Neural-network predictions for known or invented materials.

RhPt3Sn (space group Cmcm), (010) surface by ML-RPBE → RPBE-calculated nitrogen adsorption energy ΔE_N* 1.20 eV
Ta13W3 (space group Amm2), (0 1 0) slab by ML-r2SCAN → E_ads of CO (r2SCAN) -2.98 eV
LiFe6Rh (space group Fm-3m), (1 1 0) slab by an ML model of the study of adsorption in HSE06+D4 (starting from r2SCAN's structures) → energy of adsorption of fluorine from D4-corrected HSE06 -1.72 eV
Bi2Pd10AuSe4 (space group I4/mmm), (1 0 0) slab by ML-RPBE → ΔE_OOH* (RPBE) 4.17 eV